Learned estimates of DFT results for possibly hypothetical materials (not first-principles results)

1. K2Cu7O2(SeO3)4I4 (space group P-1, No. 2): ML-r2SCAN meta-GGA hole effective mass mh* 5.0 m₀